K2GdIO6 (Pbca)
functional: ML-r²SCAN
Curie Weiss temperature: -12 K

HgNiFeF7 (Cc)
functional: ML-r2SCAN+U and HSE06
highest polar longitudinal frequency: 599 cm-1

Pd3NiAg2 (P-3m1)
functional: ML-r²SCAN
longitudinal sound speed: 4.46 km/s

Fe8RuBi2 (C2/m)
functional: ML-r²SCAN
interband ε2 (1 eV): 38.9

YCoO3 (Pnma)
functional: ML-r2SCAN+U shifted to the HSE06 gap
predicted onset above band gap: 0.126 eV

Mg4Au5Be4 (P-43m)
functional: ML-GGA-PBEsol
density: 9.5 g/cm³

TbNiGe2 (Immm)
functional: ML-r²SCAN
permittivity at 633 nm (ε2): 19.2

Cs4AtBr3 (Cmmm)
functional: ML-HSE
predicted band gap with spin-orbit coupling: 3.97 eV

Na14Hg2O9 (P-3), 300 K
functional: ML-r²SCAN
median free path (heat carriers): 30.7 nm

SrAg8Ga4 (Cmmm)
functional: ML-r²SCAN
highest plasma frequency: 5.79 eV

amorphous germanium-tellurium (55 at.% Ge and 45 at.% Te)
functional: ML-r2SCAN+rVV10
remark: a learned potential made the glass
mean coordination: 3.1

TeOH2 (P2_1)
functional: ML-r2SCAN+rVV10 and r2SCAN
total infrared intensity: 5068 km/mol

ScCe4P5 (R-3m)
functional: ML-r2SCAN+rVV10
cohesive energy: 5.68 eV/atom

SrMg2Au3 (P6/mmm)
functional: ML-r²SCAN
bulk over shear modulus: 2.44

Mg2UO2(AsO4)2 (C2/m)
functional: ML-r²SCAN
distance to the next valence band: 0.059 eV

CeCaF6 (P321)
functional: ML-r²SCAN
lead of parallel spins over the best other order: 1 meV per magnetic atom